# Neural-network predictions for real and hypothetical materials (not calculations)

We ran ML-HSE06, on the structure from r²SCAN on Ca₂SrSiF₂ [P6₃/mmc, hexagonal] and found that its ε_∞ (HSE06) is 6.81.
We ran ML-r2SCAN on K6Li4Ba5Zn5H30 [R3m] and found that its high-frequency dielectric constant ε_∞ (r2SCAN) is 3.46.
We ran ML-r²SCAN and r²SCAN+rVV10 on KTlPtI6 [Pm] and found that its electronic dielectric constant is 5.94.
When Zn₂Ni₃O₈ [P4₃32, cubic] is calculated with ML-HSE06, the electronic dielectric constant is 6.94.
We ran ML-HSE06, on the structure from r²SCAN on YWN₃ [Ama2, orthorhombic] and found that its ε_∞ (HSE06) is 6.35.
We ran ML-HSEsol on Cu₂Hg₃Ga₂Os₂Cl₆ [P1̄, triclinic] and found that its electronic dielectric constant is 6.77.
When NaMgF₃ [Pnma, orthorhombic] is calculated with ML-r2SCAN, the high-frequency dielectric constant ε_∞ (r2SCAN) is 1.93.
When CsNa₃MoO₅ [C2/m, monoclinic] is calculated with ML-r2SCAN, the electronic dielectric constant is 2.91.